Compound  Symmetry  Functional  Static εr
Ca3MoO6  R-3  ML-hybrid DFT (HSE06)  15.0
Cs5BaAs3S9  P21/c  ML-r²SCAN and r²SCAN+rVV10  7.9
lanthanum tungsten oxide La2WO6  P-4  ML-DFT (r2SCAN)  21.7
LaCu3TeAs4S6  Pmn21  ML-r²SCAN and r²SCAN+rVV10  14.1
Ti6Cd15MoO26F8  P21/c  ML-DFT (r2SCAN)  28.3
yttrium copper aluminum oxide YCu3Al2O6  C2/m  ML-DFT (r2SCAN)  10.6
tantalum molybdenum oxide Ta2Mo4O17  P-1  ML-DFT (r2SCAN)  31.7
bismuth scandium sulfide Bi3ScS6  P21/m  ML-DFT (r2SCAN)  51.9
Rb2Sn4TeI8  I4/m  ML-HSEsol  21.4
Fr3TaO4  P2/c  ML-DFT (r2SCAN)  11.1
NdY3(BO3)4  R32  ML-DFT (r2SCAN)  12.9
LiAlO2  P-4m2  ML-DFT (r2SCAN)  5.95
La3(SiO6)(AsO3)  P63  ML-DFT (r2SCAN)  13.6
yttrium nickel protactinium oxide YNi2PaO6  F-43m  ML-r²SCAN+U, with HSE06's ε∞  16.6
actinium beryllium oxide Ac4Be3O9  R32  ML-r²SCAN and r²SCAN+rVV10  22.9
CsTbSO  P-1  ML-r²SCAN and r²SCAN+rVV10  10.7
cadmium calcium rhodium oxide Cd3CaRhO6  Pmmn  ML-PBEsol+U  18.8
Hg2Cd3SeS4  I-4m2  ML-r²SCAN and r²SCAN+rVV10  13.9
sodium bismuth telluride Na8Bi2Te  Immm  ML-DFT (r2SCAN)  16.3
ordered Nd2Te0.5Se2.5  I-4  ML-r²SCAN and r²SCAN+rVV10  21.2
BaSrLuBiO6  Pc  ML-DFT (r2SCAN)  19.9
indium molybdenum oxide In2MoO6  P1  ML-DFT (r2SCAN)  24.7
Rb2Pb3(CO3)3F2  P63/mmc  ML-r²SCAN and r²SCAN+rVV10  25.2
Na2Zr3O6(O2)  P21/m  ML-r²SCAN0  11.8